Predictions of a model fitted to DFT for possibly hypothetical materials (not first-principles results)

When MnRhPt2 (P4/mmm) is calculated with ML-DFT (r2SCAN), the bulk modulus is 223 GPa.
When Na2LiRuB6C6 (P312) is calculated with ML-DFT (r2SCAN), the bulk modulus is 149 GPa.
We ran ML-r²SCAN+U on ScBi3O6 (Cm) and found that its bulk modulus is 58 GPa.
We ran ML-DFT (r2SCAN) on MgCrB4 (Immm) and found that its bulk modulus is 188 GPa.
We ran ML-DFT (r2SCAN) on Sr2Li2Zn5Ga8Co4 (Immm) and found that its bulk modulus is 74 GPa.
We ran ML-r²SCAN+U on FeRhSiO6 (P42nm) and found that its bulk modulus is 241 GPa.
When LaMgSb2 (P4/nmm) is calculated with ML-r²SCAN+rVV10, the bulk modulus is 55 GPa.
When Ba9La4In6Pd8 (C2/m) is calculated with ML-DFT (r2SCAN), the bulk modulus is 30.2 GPa.